According to ML-r²SCAN+rVV10, amorphous Si53Se47 (remark: a learned potential made the glass) has a formation energy of -0.21 eV atom⁻¹. At the ML-r²SCAN+rVV10 level, Ti$_{11}$Ga$_{8}$Te$_{81}$ glass (remark: a learned potential made the glass) shows a formation energy of -0.13 eV atom⁻¹. According to ML-r²SCAN+rVV10, (SiO$_{2}$)$_{0.684}$(Y$_{2}$O$_{3}$)$_{0.164}$(B$_{2}$O$_{3}$)$_{0.151}$ glass (remark: a learned potential made the glass) has a formation energy of -3.10 eV atom⁻¹. According to ML-r²SCAN+rVV10, (TeO$_{2}$)$_{0.636}$(PbO)$_{0.227}$(Al$_{2}$O$_{3}$)$_{0.102}$(Bi$_{2}$O$_{3}$)$_{0.034}$ glass (remark: a learned potential made the glass) has a formation energy of -1.50 eV atom⁻¹. At the ML-r²SCAN+rVV10 level, (Ta$_{2}$O$_{5}$)$_{0.51}$(B$_{2}$O$_{3}$)$_{0.49}$ glass (remark: a learned potential made the glass) shows a formation energy of -2.79 eV atom⁻¹. At the ML-r2SCAN meta-GGA level, Ni$_{34}$Al$_{17}$Ge$_{28}$B$_{21}$ glass (remark: a learned potential made the glass) shows a formation energy of -0.08 eV atom⁻¹. According to ML-r2SCAN meta-GGA, amorphous Co29B32P20Fe19 (remark: a learned potential made the glass) has a formation energy of -0.08 eV atom⁻¹. According to ML-r²SCAN+rVV10, (B$_{2}$O$_{3}$)$_{0.331}$(Al$_{2}$O$_{3}$)$_{0.173}$(CaO)$_{0.256}$(SiO$_{2}$)$_{0.241}$ glass (remark: a learned potential made the glass) has a formation energy of -2.92 eV atom⁻¹.